Estimated by a model fitted to DFT

Crystal, Functional, Remark, Work of separation [J/m²]
hexagonal Ni3N (0001)/monoclinic Ga2O3 (100) stack, ML-estimated r2SCAN+rVV10, this method failed a lab check: work of separation, 1.29
tetragonal V5Si3 (100)/cubic CaTe (100) stack, ML-estimated r2SCAN+rVV10, this method failed a lab check: work of separation, 1.55
antifluorite Rh2P (110)/tetragonal MnF2 (100) stack, ML-estimated r2SCAN+rVV10, this method failed a lab check: work of separation, 0.55
ZnO (11−20) (wurtzite structure)–Sn (100) interface, ML-estimated r2SCAN+rVV10, this method failed a lab check: a work of adhesion's change between two substrates, 0.88
I41/amd Mo2N(100) on Pm-3m MgPd(110), ML-estimated r2SCAN+rVV10, -, 2.57
I41md TaAs(101) on Fd-3m LiZn(110), ML-estimated r2SCAN+rVV10, -, 2.28
cubic LaTe (100)/tetragonal SnO2 (100) stack, ML-estimated r2SCAN+rVV10, this method failed a lab check: work of separation, 2.6
R-3m PtCoO2(01-12) on Pm-3m TiRu(110), ML-estimated r2SCAN+rVV10, -, 3.87